Rough figures, taken from calculations and perturbed at random

approximate hybrid DFT (HSE06) gives C on Al's site next to C on O's site in α-Al2O3 (R-3c) (remark: a level of C_Al–C_O may be missing) a (−/0) level relative to the valence band maximum of 3.5 eV.